Learned estimates of DFT results for known or invented materials (not calculations).

amorphous Ti58W35Ta7 oxide / ML-r²SCAN (remark: a learned potential made the glass) / DC dielectric constant: 19.6